Machine-learning estimates for real and hypothetical materials (not simulated directly).

We ran ML-r2SCAN+rVV10 with HSE06 band edges on the cubic ruthenium monosilicide (100)/cubic carbon(110) interface and found that its valence offset (film less substrate) is 0.9 eV.